monoclinic Cr2VS4 (043) surface in Cm
functional: ML-RPBE
DFT (RPBE) adsorption energy for N*: 0.5 eV